{"formula": "amorphous BZrWSiOx (B:Zr:W:Si = 53:23:19:5)", "xc": "ML-r2SCAN with HSE06's shift", "remark": "a learned potential made the glass; this method failed a lab check", "predicted Eg (Tauc) [eV]": 4.5}
{"formula": "amorphous Ge–Sb–Se (23 at.% Ge, 40 at.% Sb and 37 at.% Se)", "xc": "ML-r2SCAN with HSE06's shift", "remark": "a learned potential made the glass; this method failed a lab check", "predicted Eg (Tauc) [eV]": 0.5}
{"formula": "amorphous SiBLaZrOx (Si:B:La:Zr = 57:26:11:6)", "xc": "ML-r2SCAN with HSE06's shift", "remark": "a learned potential made the glass; this method failed a lab check", "predicted Eg (Tauc) [eV]": 6.3}
{"formula": "amorphous Ti72W16Fe12 oxide", "xc": "ML-r2SCAN with HSE06's shift", "remark": "a learned potential made the glass; this method failed a lab check", "predicted Eg (Tauc) [eV]": 3.9}
{"formula": "amorphous Sb–Te–Se (18 at.% Sb, 33 at.% Te and 49 at.% Se)", "xc": "ML-r2SCAN with HSE06's shift", "remark": "a learned potential made the glass; this method failed a lab check", "predicted Eg (Tauc) [eV]": 0.8}
{"formula": "amorphous Ag–Ge–S (39 at.% Ag, 31 at.% Ge and 30 at.% S)", "xc": "ML-r2SCAN with HSE06's shift", "remark": "a learned potential made the glass; this method failed a lab check", "predicted Eg (Tauc) [eV]": 0.7}
{"formula": "amorphous yttrium lanthanum tantalum oxide (La/(Y+La+Ta) = 0.08, Ta/(Y+La+Ta) = 0.04)", "xc": "ML-r2SCAN with HSE06's shift", "remark": "a learned potential made the glass; this method failed a lab check", "predicted Eg (Tauc) [eV]": 5.1}
{"formula": "amorphous Sn–Al–Te–S (42 at.% Sn, 25 at.% Al, 23 at.% Te and 10 at.% S)", "xc": "ML-r2SCAN with HSE06's shift", "remark": "a learned potential made the glass; this method failed a lab check", "predicted Eg (Tauc) [eV]": 0.7}
{"formula": "amorphous In–As–S (23 at.% In, 11 at.% As and 66 at.% S)", "xc": "ML-r2SCAN with HSE06's shift", "remark": "a learned potential made the glass; this method failed a lab check", "predicted Eg (Tauc) [eV]": 2.1}
{"formula": "amorphous Si-Y-O-N (cation ratio Si:Y = 52:48, N/(N+O) = 0.1)", "xc": "ML-r2SCAN with HSE06's shift", "remark": "a learned potential made the glass; this method failed a lab check", "predicted Eg (Tauc) [eV]": 5.4}
{"formula": "amorphous Ga–Se–S (16 at.% Ga, 63 at.% Se and 21 at.% S)", "xc": "ML-r2SCAN with HSE06's shift", "remark": "a learned potential made the glass; this method failed a lab check", "predicted Eg (Tauc) [eV]": 1.4}
{"formula": "amorphous Ti–Ga–Sb (48 at.% Ti, 21 at.% Ga and 31 at.% Sb)", "xc": "ML-r2SCAN with HSE06's shift", "remark": "a learned potential made the glass; this method failed a lab check", "predicted Eg (Tauc) [eV]": 2.1}